Q: What does ML-r2SCAN+rVV10 give for a (001)-oriented surface of Be3Zn7Cd8Se4O14 (Cm, No. 8)?
A: The surface formation energy is 0.9 J/m2.

Task: estimate the ML-r2SCAN+rVV10 result for amorphous Zn48Al33W19 oxide (remark: a learned potential made the glass).
Answer: mass density ρ_m 5.2 g cm⁻³

Q: What does ML-DFT (r2SCAN) give for LiU2Zn13Si4W3 (Pm, No. 6)?
A: The Drude plasma energy ħΩ_p is 2.1 eV.

Task: estimate the ML-DFT (r2SCAN) result for skutterudite CoSb3.
Answer: α_V/3 at room temperature 8 ppm/°C

Q: What does ML-DFT (r2SCAN) give for Zr6In2C (Fm-3m)?
A: The predicted E_g is 0.0 eV.

Q: What does ML-r2SCAN+rVV10 give for ZnCl2 (I-43m, No. 217)?
A: The compression modulus is 14 GPa.

Q: What does ML-DFT (r2SCAN) give for Sm2ScAu3Sb4 (I-42d, No. 122) (remark: 4f levels left out)?
A: The predicted E_g is 0.6 eV.

Q: What does ML-r2SCAN+rVV10 with HSE06 band edges give for P63/mmc YSF(0001) on F-43m SiC(110)?
A: The ΔE_v (YSF relative to SiC) is -1.0 eV.

Q: What does ML-r2SCAN with HSE06 band edges give for VPd2/diamond(111) (remark: this method failed a lab check)?
A: The n-type Schottky barrier is 4.0 eV.

Q: What does ML-r2SCAN+rVV10 give for LiZnP(110) [F-43m]/Ca3WO6(010) [P2_1/c] (remark: this method failed a lab check)?
A: The work of separation is 1.2 J/m2.

Q: What does ML-DFT (r2SCAN) give for melt-quenched amorphous Al0.6Zr0.4O1.02N0.46 (remark: a learned potential made the glass)?
A: The static dielectric constant ε_0 is 16.

Q: What does ML-DFT (r2SCAN) give for KH2PO4 (P2/c, No. 13)?
A: The shear modulus is 13 GPa.

Q: What does ML-HSE06+SOC give for an AlGaSb (18.75% Al)/Al0.5625Ga0.4375As0.0625Sb0.9375 heterostructure grown on ZnSe0.1875Te0.8125(001) (remark: this method failed a lab check)?
A: The ΔE_c (Al0.5625Ga0.4375As0.0625Sb0.9375 relative to Al0.1875Ga0.8125Sb) is 0.1 eV.

Q: What does ML-DFT (r2SCAN) give for Mg5V4Ni15O24 (P2/m, No. 10)?
A: The compression modulus is 201 GPa.

Q: What does ML-hybrid DFT (HSE06) give for PtTi4O8 (F-43m, No. 216)?
A: The predicted E_g is 1.5 eV.

Q: What does ML-r2SCAN+U give for ZrWO4 (I4_1/amd, No. 141) (remark: without LO-TO splitting)?
A: The highest-frequency Γ mode without LO–TO splitting is 713 cm⁻¹.

Task: estimate the ML-DFT (r2SCAN) result for a single Ge ↔ Ti site swap in Ti3GeO (Cmcm, No. 63) (charge: 0).
Answer: close anti-site pair energy 4.5 eV

Task: estimate the ML-DFT (r2SCAN) result for KTlRe2O8 (Pbca, No. 61) (at 300 kelvin).
Answer: lattice thermal conductivity κ_pure of isotopically pure material 0.4 W m⁻¹ K⁻¹

Task: estimate the ML-r2SCAN+rVV10 result for Pbca HfO2(010) on I4/mcm Ba3TiS5(001) (remark: this method failed a lab check).
Answer: work of separation 1.2 J/m2

Q: What does ML-r2SCAN+rVV10 give for melt-quenched amorphous Te53S33Ga14 (remark: a learned potential made the glass)?
A: The Young's modulus is 23 GPa.

Task: estimate the ML-r2SCAN+rVV10 result for melt-quenched amorphous TiO2-CaO (30 mol% CaO, balance TiO2) (remark: a learned potential made the glass).
Answer: energy of formation -3.4 eV per atom

Q: What does ML-DFT (r2SCAN) give for a (10-10)-oriented surface of Re3Co2Ge3 (P6_3/mcm, No. 193)?
A: The surface formation energy is 1.5 J/m2.

Task: estimate the ML-DFT (r2SCAN) result for YPO4 (I4_1/amd, No. 141).
Answer: ε(0) 8

Task: estimate the ML-r2SCAN with HSE06's shift result for amorphous Si73B19Li8 oxide (remark: a learned potential made the glass; this method failed a lab check).
Answer: predicted optical gap E_opt from Tauc extrapolation 7.8 eV